Estimated by a model fitted to DFT

[ML-r²SCAN+rVV10] P6₃/m Nb₃Se₄ (112̄0)/P6₃/mmc Al₅C₃N (0001) (remark: this method failed a lab check: work of separation): work of separation = 0.44 J/m²
[ML-r²SCAN+rVV10] Cmcm zirconium disilicide (010)/I4/mmm indium (110): work of separation = 1.95 J/m²
[ML-r²SCAN+rVV10] Pnma Cr3C2(101) on P6/mmm HfB2(0001): work of separation = 5.51 J/m²
[ML-r²SCAN+rVV10] P4₂/n Hf₃Ge (100)/Pnma IrGe (011): work of separation = 4.21 J/m²
[ML-r²SCAN+rVV10] P6/mmm LaGa2(10-12) on Fm-3m GeTe(100) (remark: this method failed a lab check: work of separation): work of separation = 1.71 J/m²
[ML-r²SCAN+rVV10] P6₃/mmc hafnium (0001)/Cmcm barium zinc oxysulfide (110) (remark: this method failed a lab check: work of separation): work of separation = 3.09 J/m²
[ML-r²SCAN+rVV10] Pm3̄m NdCd (110)/Cmm2 V₂MoO₈ (010) (remark: this method failed a lab check: work of separation): work of separation = 3.46 J/m²
[ML-r²SCAN+rVV10] Pm3̄m ZrRu (111)/Fd3̄m HfMo₂ (111): work of separation = 4.59 J/m²